Estimates for ideal, clean interfaces

NaInS₂(101̄4) deposited on Sr₂Nb₂O₇(010) was studied in ML-estimated r²SCAN+rVV10, where its work per unit area to separate the interface into two free surfaces equals 0.67 J/m2.

Nb₃S₄(101̄0) deposited on Ca₃SiO(001) was studied in ML-estimated r²SCAN+rVV10 (remark: this method failed a lab check: work of separation), where its work per unit area to separate the interface into two free surfaces equals 1.44 J/m2.

LuS(100) deposited on MgAl₂O₄(100) was studied in ML-estimated r²SCAN+rVV10 (remark: this method failed a lab check: work of separation), where its work per unit area to separate the interface into two free surfaces equals 1.86 J/m2.

Within ML-estimated r²SCAN+rVV10, R-3m B(01-12) on F-43m BN(100) is found to have a work per unit area to separate the interface into two free surfaces of 3.72 J/m2.